| Compound | Symmetry | Theory | Electronic polarisability [Å³ per formula unit] |
|---|---|---|---|
| tetragonal AgBS₂ | I-42d | ML-r2SCAN | 10.4 |